ML-r²SCAN gives a neutral vacant Rh site (VRh) in Y3Mg2Rh3Tl (Amm2) (under rhodium-rich conditions) a defect formation energy of 1.26 eV.